Predictions of a model fitted to DFT for known or invented materials (not calculations):

According to ML-r2SCAN, monoclinic Cs4Re2O9 (#4) has a largest shear piezoelectric strain coefficient of 14.0 pC/N. At the ML-r2SCAN level, monoclinic Ca4In7RhO16 (#6) shows a largest shear piezoelectric strain coefficient of 5.7 pC/N. According to ML-r2SCAN+rVV10 and r2SCAN, orthorhombic Ba2ScGaSe5 (#36) has a largest shear piezoelectric strain coefficient of 7.9 pC/N. According to ML-r2SCAN, triclinic LuGeAsSe6 (#1) has a largest shear piezoelectric strain coefficient of 19.4 pC/N. At the ML-r2SCAN level, hexagonal Bi3WO6(BO3) (#173) shows a largest shear piezoelectric strain coefficient of 28.3 pC/N. According to ML-r2SCAN, tetragonal ScSiTaO6 (#102) has a largest shear piezoelectric strain coefficient of 6.0 pC/N. According to ML-r2SCAN and HSE06, hexagonal Eu7Br2F12 (#174) has a largest shear piezoelectric strain coefficient of 7.3 pC/N. According to ML-r2SCAN, triclinic BaCu2SiSeS3 (#1) has a largest shear piezoelectric strain coefficient of 31.3 pC/N.